Estimated by a model fitted to DFT

[estimated HSE] AlN, Fe_Al-Y_Al (remark: shallow levels aren't counted): acceptor level (0/-1) above E_v = 3.32 eV
[ML-r²SCAN] Al2O3 (C2/m), interstitial Ru (Ru_i) diffusion, θ-phase, q=+2: migration barrier = 1.11 eV
[ML-predicted HSE] monoclinic HfO2, Sc_Hf-Si_Hf (remark: shallow levels aren't counted): double acceptor level (-1/-2) above E_v = 4.89 eV
[estimated HSE] ZnO, Ag_Zn-V_O: E_b (Ag_Zn^-1 + V_O^+2 ⇌ (Ag_Zn-V_O)^+1, > 0 is attractive) = 1.71 eV
[ML-predicted HSE] HfZrO4 (Pc), Ge_Zr-Mg_Hf, an ordered alloy: E_b (Ge_Zr^-2 + Mg_Hf^-2 ⇌ (Ge_Zr-Mg_Hf)^-4, > 0 is attractive) = -0.28 eV
[ML-estimated HSE] molybdenite (MoS2) (P6_3/mmc), Li_Mo-P_S (remark: shallow levels aren't counted): double acceptor level (-1/-2) below E_c = 0.65 eV
[estimated r²SCAN] Ni, Ni-vacancy-assisted migration of Ni-site Ru: migration barrier = 1.45 eV
[estimated r²SCAN] ZrO2 (P4_2/nmc), O-vacancy-assisted migration of O-site N, tetragonal, q=-1: migration barrier = 2.32 eV
[ML-predicted HSE] MgO, V_O-Co_i (remark: shallow levels aren't counted): donor level (+1/0) above E_v = 5.34 eV
[ML-predicted HSE] sinoite (Si2N2O), B_Si-Mn_i: E_b (B_Si^0 + Mn_i^+2 ⇌ (B_Si-Mn_i)^+2, > 0 is attractive) = 2.54 eV
[surrogate HSE] α-quartz SiO2, Se_O-H_i (remark: shallow levels aren't counted): double donor level (+2/+1) above E_v = 0.22 eV
[ML-estimated r²SCAN] SiC (P6_3mc), Si-vacancy-assisted migration of Si-site Ti, 4H, q=+2: migration barrier = 5.76 eV
[ML-HSE] cubic BAs (F-43m), Na on B's site next to interstitial F (remark: shallow levels aren't counted): acceptor level (0/-1) above E_v = 0.55 eV
[ML-predicted HSE] GaP, Cl_i-Cl_i: E_b (neutral defects, > 0 is attractive) = 1.32 eV
[ML-estimated HSE] GaN, Mn_Ga-Co_i: E_b (Mn_Ga^+1 + Co_i^+2 ⇌ (Mn_Ga-Co_i)^+3, > 0 is attractive) = 0.03 eV
[surrogate HSE] cubic diamond (C), F_C-O_C (remark: shallow levels aren't counted): acceptor level (0/-1) above E_v = 3.74 eV
[ML-HSE] beta-Ga2O3, Nb_Ga-P_O: E_b (Nb_Ga^+2 + P_O^-1 ⇌ (Nb_Ga-P_O)^+1, > 0 is attractive) = 1.25 eV
[estimated r²SCAN] YOF (R-3m), interstitial Zr (Zr_i) diffusion, rhombohedral, q=+1: migration barrier = 1.7 eV
[ML-predicted HSE] diamond-cubic Ge (Fd-3m), Al on Ge's site next to interstitial C (remark: shallow levels aren't counted): donor level (+1/0) above E_v = 0.08 eV
[ML-predicted HSE] β-Si3N4 (P63/m), Ag on Si's site next to Fe on Si's site: E_b (Ag_Si^-3 + Fe_Si^-2 ⇌ (Ag_Si-Fe_Si)^-5, > 0 is attractive) = -2.15 eV
[ML-r²SCAN] InP, interstitial W (W_i) diffusion, q=+2: migration barrier = 1.31 eV
[ML-estimated HSE] wurtzite BeO, Cl_O-N_i (remark: shallow levels aren't counted): triple donor level (+3/+2) above E_v = 0.58 eV
[ML-HSE] CuAu-I ordered InGaAs2, Hf_Ga-Re_In, an ordered alloy: E_b (Hf_Ga^+1 + Re_In^0 ⇌ (Hf_Ga-Re_In)^+1, > 0 is attractive) = 0.17 eV
[ML-HSE] HfSiO4 (I4_1/amd), V_O-V_O (remark: shallow levels aren't counted): double acceptor level (-1/-2) above E_v = 6.11 eV
[ML-HSE] rutile TiO2 (P4_2/mnm), B_Ti-H_i: E_b (B_Ti^-1 + H_i^+1 ⇌ (B_Ti-H_i)^0, > 0 is attractive) = 0.55 eV
[ML-estimated HSE] zinc-blende CdTe (F-43m), Nb on Cd's site next to Si on Cd's site (remark: shallow levels aren't counted): double donor level (+2/+1) above E_v = 1.19 eV
[surrogate HSE] Si, Cu_i-Fe_i: E_b (Cu_i^0 + Fe_i^0 ⇌ (Cu_i-Fe_i)^0, > 0 is attractive) = 0.42 eV
[ML-r²SCAN] Au, Au-vacancy-assisted migration of Au-site Sn: migration barrier = 0.85 eV
[surrogate r²SCAN] YF3 (Pnma), interstitial Re (Re_i) diffusion, orthorhombic, q=0: migration barrier = 1.18 eV
[ML-estimated HSE] hexagonal La2O3 (P-3m1), Mg on La's site next to interstitial F (remark: shallow levels aren't counted): transition level (0/-2) above E_v = 1.3 eV
[ML-predicted r²SCAN] SnO2 (P4_2/mnm), interstitial Ti (Ti_i) diffusion, rutile, q=+2: migration barrier = 1.05 eV
[estimated HSE] romarchite (SnO), Li_Sn-S_O (remark: shallow levels aren't counted): acceptor level (0/-1) above E_v = 0.34 eV